Machine-learning estimates for materials that may not exist (not first-principles results)

Calculations on glassy Si$_{0.92}$Hf$_{0.08}$O$_2$ with ML-r2SCAN+rVV10 (remark: a learned potential made the glass) yield a mass per unit volume of 2.65 g/cm³.
Calculations on C$_{49}$-TiSi$_2$ in contact with H-terminated diamond (110) with ML-r2SCAN with HSE06 band edges (remark: this method failed a lab check) yield an electron barrier height of 4.89 eV.
Calculations on monoclinic Cs$_3$YBi$_2$Se$_6$ [C2/m] with ML-DFT-r2SCAN (remark: without LO-TO splitting) yield a highest Γ-point phonon frequency of 183 cm-1.
Calculations on amorphous Al59La32Si9 oxynitride with 50% N with ML-r2SCAN+rVV10 (remark: a learned potential made the glass) yield a ΔE$_{form}$ of -2.37 eV/atom.
Calculations on the (110) surface of Zr2NiGe [P21/m] with ML-RPBE yield an E$_{ads}$(N) from RPBE of -1.74 eV.
Calculations on cobalt at the palladium position (Co$_\text{Pd}$) in orthorhombic BaPdS$_2$ [Cmcm] with ML-DFT-HSE06 (remark: further charges may be stable) yield a (0/+) charge transition level above the VBM of 0.33 eV.
Calculations on the (001) surface of PbSc2S4 [Cccm] with ML-DFT-r2SCAN yield a surface energy per unit area of 0.42 J m-2.
Calculations on amorphous Zr64B14Ta11La11 oxide with ML-r2SCAN with HSE06's shift (remark: a learned potential made the glass; this method failed a lab check) yield a predicted Tauc optical gap of 5.08 eV.
Calculations on the monoclinic Ni$_3$Sn$_4$ (001)/tetragonal NbIr (101) interface with ML-r2SCAN+rVV10 (remark: this method failed a lab check) yield a work of separation W$_{sep}$ of 3.07 J m-2.
Calculations on the (010) surface of orthorhombic MgZn$_2$Ge$_3$As$_6$ [Pna2$_1$] with ML-DFT-r2SCAN yield a valence band maximum below the vacuum level of 5.13 eV.
Calculations on FeInIrS5 [P3m1] with ML-r2SCAN+rVV10 yield a modulus of elasticity in shear of 25.4 GPa.
Calculations on monoclinic TaW$_3$C$_4$ [P2$_1$] with ML-DFT-r2SCAN yield a formation energy of -0.18 eV/atom.
Calculations on Ag4CdSi2O7 [C2] with ML-DFT-HSE06 yield a predicted E$_g$ of 1.76 eV.
Calculations on the (110) surface of orthorhombic Rb$_2$CdSn$_2$Sb$_4$ [Iba2] with ML-DFT-r2SCAN yield a valence band maximum below the vacuum level of 3.68 eV.
With ML-r2SCAN, quasi-harmonic to first order, we obtain for Fe2Ni [Cmcm] an α$_V$/3 at room temperature (r2SCAN) of 10.8 ppm/K.
With ML-r2SCAN+rVV10, quasi-harmonic to first order, we obtain for rhombohedral Hg$_3$Ga$_2$S$_6$ [R3] an α$_V$/3 at room temperature (r2SCAN) of 7.5 ppm/K.
Calculations on a hexagonal Zr (10$\bar{1}$0) contact on orthorhombic GeSe (100) with ML-r2SCAN+rVV10 with HSE06 band edges (remark: this method failed a lab check) yield an electron barrier height of 0.38 eV.
With ML-r2SCAN+D3, we obtain for glassy Ge$_{39}$Sb$_9$Si$_{13}$Te$_{39}$ (remark: a learned potential made the glass) an energy of formation per atom of 0.08 eV/atom.
Calculations on GdScSe3 [I-43m] with ML-DFT-r2SCAN yield a hole effective mass m$_h$* of 0.50 m_e.
Calculations on glassy Ir$_{39}$Pt$_{16}$Si$_{45}$ with ML-DFT-r2SCAN (remark: a learned potential made the glass) yield a ΔE$_{form}$ of -0.48 eV/atom.
Calculations on the LaGaO$_3$/YInO$_3$ interface, (001) orientation, at the in-plane lattice constant of Ba$_{0.5}$Ca$_{0.5}$TiO$_3$ with an ML model of a dielectric-dependent hybrid with spin–orbit coupling (remark: this method failed a lab check) yield a valence-band offset (LaGaO$_3$ minus YInO$_3$) of -0.22 eV.
Calculations on a cubic Co$_2$FeSi (110) contact on tetragonal PdSe (001) with ML-r2SCAN+rVV10 with HSE06 band edges (remark: this method failed a lab check) yield an electron barrier height of 0.20 eV.
With ML-DFT-r2SCAN, we obtain for Nb3Os on α-Ga2O3(0001) a γ$_{int}$ of -0.64 J m-2.
With ML-DFT-HSE06, we obtain for the (11$\bar{1}$) surface of monoclinic NiSO$_4$ [P2/c] (from the bulk band edges) a valence band maximum below the vacuum level of 9.16 eV.